Machine-learning estimates, not calculations

Within ML-r²SCAN+rVV10, Fm-3m Al(111) on P4/nmm TaMoN(001) is found to have an interface separation energy of 1.5 J/m².
Within ML-r²SCAN+rVV10, Mo(100)/Cu2HgSiTe4(103) (remark: this method failed a lab check: work of separation) is found to have an interface separation energy of 3.33 J/m².
Within ML-r²SCAN+rVV10, CaCrO4(100)/YOF(0001) is found to have an interface separation energy of 0.77 J/m².
MoSi2(110)/Zr5Te4(100) was studied in ML-r²SCAN+rVV10, where its interface separation energy equals 1.14 J/m².
Within ML-r²SCAN+rVV10, P42/mnm IrO2(100) on P21/c MoO2(010) is found to have an interface separation energy of 1.17 J/m².
hexagonal Co(0001)/Ca(111) was studied in ML-r²SCAN+rVV10, where its interface separation energy equals 2.57 J/m².
I4/mcm Hf2Ge(112) on P63/mmc MoS2(0001) was studied in ML-r²SCAN+rVV10 (remark: this method failed a lab check: work of separation), where its interface separation energy equals 1.29 J/m².
Hf3AlN(010)/Y4C5(010) was studied in ML-r²SCAN+rVV10, where its interface separation energy equals 3.66 J/m².
Within ML-r²SCAN+rVV10, Fm-3m PrN(100) on P-3m1 Ho2O2Se(01-11) is found to have an interface separation energy of 1.22 J/m².
Ce(001) on Nb-ended NbB2(0001) (aluminium diboride structure) was studied in ML-r²SCAN+rVV10 (remark: this method has passed no lab check, and failed one on pairs that react), where its work of interfacial separation per unit area equals 3.37 J/m².
Within ML-r²SCAN+rVV10, Ti8C5(01-12)/Cu2SnTe3(010) is found to have an interface separation energy of 1.7 J/m².
Within ML-r²SCAN+rVV10, TaB(111)/CaMg2Bi2(10-11) (remark: this method failed a lab check: work of separation) is found to have an interface separation energy of 1.64 J/m².
cubic CdS(110)/Ca2Nb2O7(110) was studied in ML-r²SCAN+rVV10, where its interface separation energy equals 0.41 J/m².
Within ML-r²SCAN+rVV10, V8N(100)/UO3(110) (remark: this method failed a lab check: work of separation) is found to have an interface separation energy of 3.61 J/m².
Within ML-r²SCAN+rVV10, ThN(100)/PtCoO2(01-12) is found to have an interface separation energy of 3.19 J/m².
RhTe(10-11)/CrI3(0001) was studied in ML-r²SCAN+rVV10 (remark: this method failed a lab check: work of separation), where its interface separation energy equals 0.37 J/m².
Within ML-r²SCAN+rVV10, TbVO4(110)/TbPO4(100) is found to have an interface separation energy of 0.88 J/m².
BaAg2(011)/Sn(100) was studied in ML-r²SCAN+rVV10, where its interface separation energy equals 1.14 J/m².
Within ML-r²SCAN+rVV10, C2/m BaBiO3(10-1) on P-62m SrAs(10-10) is found to have an interface separation energy of 1.95 J/m².
Pd13Te3(100)/ScPt3(100) was studied in ML-r²SCAN+rVV10, where its interface separation energy equals 3.5 J/m².
P63/mmc Pt2B(0001) on Pm-3m Ni3Si(111) was studied in ML-r²SCAN+rVV10, where its interface separation energy equals 3.71 J/m².
Within ML-r²SCAN+rVV10, CuAu(001)/Na2PtO2(011) (remark: this method failed a lab check: work of separation) is found to have an interface separation energy of 0.75 J/m².
Within ML-r²SCAN+rVV10, I4/mmm TiAl3(101) on P4/nmm Ta2Se(001) is found to have an interface separation energy of 0.96 J/m².
Within ML-r²SCAN+rVV10, NbIr3(100)/AlAs(100) (remark: this method failed a lab check: work of separation) is found to have an interface separation energy of 3.82 J/m².